Machine-learning estimates, not calculations

When Pm-3m Ti3AlN(100) on F-43m InP(110) is calculated with ML-r²SCAN+rVV10 (remark: this method failed a lab check: work of separation), the work of separation is 2.05 J/m². When Pm-3m MgPd(110) on Fm-3m BaS(100) is calculated with ML-r²SCAN+rVV10 (remark: this method failed a lab check: work of separation), the work of separation is 0.98 J/m². We ran ML-r²SCAN+rVV10 on Pm$\bar{3}$m TbMg(100) on top of P4$_{2}$/mnm V$_{8}$N(110) and found that its work of separation is 3.19 J/m². When Fm$\bar{3}$m Rb$_{2}$Te(111) on top of R$\bar{3}$ CrCl$_{3}$(0001) is calculated with ML-r²SCAN+rVV10, the work of separation is 0.2 J/m². We ran ML-r²SCAN+rVV10 on P6$_{3}$/mmc Nb$_{4}$AlC$_{3}$(0001) on top of Fddd TiGe$_{2}$(111) and found that its work of separation is 3.57 J/m². We ran ML-r²SCAN+rVV10 on Im-3m Ta(110) on R-3m LiCoO2(10-14) (remark: this method failed a lab check: work of separation) and found that its work of separation is 4.06 J/m². We ran ML-r²SCAN+rVV10 on Fm$\bar{3}$m Co(111) on top of P$\bar{3}$m1 Mg$_{3}$Sb$_{2}$(10$\bar{1}$1) (remark: this method failed a lab check: work of separation) and found that its work of separation is 1.67 J/m². We ran ML-r²SCAN+rVV10 on Fm$\bar{3}$m VH$_{2}$(111) on top of P6$_{3}$mc MoN(11$\bar{2}$0) and found that its work of separation is 2.91 J/m². We ran ML-r²SCAN+rVV10 on Fm$\bar{3}$m YPo(100) on top of Pnma SrY$_{2}$O$_{4}$(100) (remark: this method failed a lab check: work of separation) and found that its work of separation is 0.66 J/m². We ran ML-r²SCAN+rVV10 on Pnma TiSi(001) on top of Pm$\bar{3}$m CsHgF$_{3}$(110) (remark: this method failed a lab check: work of separation) and found that its work of separation is 2.31 J/m². When P3$_{1}$21 GeO$_{2}$(10$\bar{1}$1) on top of R$\bar{3}$c GaF$_{3}$(10$\bar{1}$4) is calculated with ML-r²SCAN+rVV10, the work of separation is 1.48 J/m². We ran ML-r²SCAN+rVV10 on Pm$\bar{3}$m SrHg(100) on top of I4/mcm Zr$_{2}$Ni(211) and found that its work of separation is 2.29 J/m². We ran ML-r²SCAN+rVV10 on Pm$\bar{3}$m ZrRh$_{3}$(100) on top of P4/nmm LaOCl(001) (remark: this method failed a lab check: work of separation) and found that its work of separation is 0.96 J/m². We ran ML-r²SCAN+rVV10 on P63/mmc MnSb(10-10) on Pm-3m BaSnO3(100) (remark: this method failed a lab check: work of separation) and found that its work of separation is 1.1 J/m². When the Ag(001)/Co-terminated CoSi(111) (FeSi type) interface is calculated with ML-r²SCAN+rVV10 (remark: this method has passed no lab check, and failed one on pairs that react), the work of separation is 2.16 J/m². We ran ML-r²SCAN+rVV10 on P2$_{1}$/m Nb$_{2}$Se$_{3}$(10$\bar{1}$) on top of Cmcm ZrSi$_{2}$(010) and found that its work of separation is 1.78 J/m². We ran ML-r²SCAN+rVV10 on I4/mmm Bi$_{2}$O$_{2}$Te(101) on top of P2/c GdTaO$_{4}$(010) and found that its work of separation is 0.43 J/m². When the RuAl(110)/ZnGa$_{2}$O$_{4}$(001) (spinel type) interface is calculated with ML-r²SCAN+rVV10 (remark: this method failed a lab check: a work of adhesion's change between two substrates), the work of separation is 1.4 J/m². We ran ML-r²SCAN+rVV10 on Im$\bar{3}$m Fe(110) on top of Pm$\bar{3}$n Nb$_{3}$Sn(100) and found that its work of separation is 3.89 J/m². When Pca2$_{1}$ ZrO$_{2}$(110) on top of P$\bar{4}$m2 InGaAs$_{2}$(100) [zincblende (110)] is calculated with ML-r²SCAN+rVV10, the work of separation is 0.78 J/m². We ran ML-r²SCAN+rVV10 on W(110) on Y-ended YB2(0001) (aluminium diboride structure) (remark: this method has passed no lab check, and failed one on pairs that react) and found that its work of separation is 3.33 J/m². When Pnma Sb$_{2}$Se$_{3}$(100) on top of Pm$\bar{3}$m PbTiO$_{3}$(110) is calculated with ML-r²SCAN+rVV10, the work of separation is 0.47 J/m². We ran ML-r²SCAN+rVV10 on P$\bar{6}$m2 ZrTe(11$\bar{2}$0) on top of Pm$\bar{3}$m YZn(111) and found that its work of separation is 1.86 J/m². When I4/m Nb$_{5}$Se$_{4}$(110) on top of Pnnm CaCl$_{2}$(010) is calculated with ML-r²SCAN+rVV10 (remark: this method failed a lab check: work of separation), the work of separation is 0.36 J/m².